Neural-network predictions for real and hypothetical materials.

SrYCuSe2Te (space group Cmcm), evaluated at temperature T = 300 K; ML-r²SCAN; lattice component of thermal conductivity (κ_l): 2.00 W/(m K)
ScTaO4 (scandium tantalate) (space group C2/c), evaluated at temperature T = 300 K; ML-r²SCAN; lattice component of thermal conductivity (κ_l): 5.6 W/(m K)
KLi6(LaO3)2F (space group Pnma), evaluated at temperature T = 300 K; ML-r²SCAN; lattice component of thermal conductivity (κ_l): 1.82 W/(m K)
TlTmTe2 (space group R-3m), evaluated at temperature T = 300 K; ML-r²SCAN+rVV10; lattice component of thermal conductivity (κ_l): 1.25 W/(m K)
InS (indium monosulfide) (space group P6_3/mmc), evaluated at temperature T = 300 K; ML-r²SCAN; lattice component of thermal conductivity (κ_l): 10.5 W/(m K)
SrZnSi2O6 (space group C2/c), evaluated at temperature T = 300 K; ML-r²SCAN; lattice component of thermal conductivity (κ_l): 4.6 W/(m K)
BaIn2Te4 (space group I-4), at 300 K; ML-r²SCAN+rVV10; lattice component of thermal conductivity (κ_l): 0.86 W/(m K)
Zn2CdBr3Cl3 (space group R32), evaluated at temperature T = 300 K; ML-r²SCAN+rVV10; lattice component of thermal conductivity (κ_l): 0.75 W/(m K)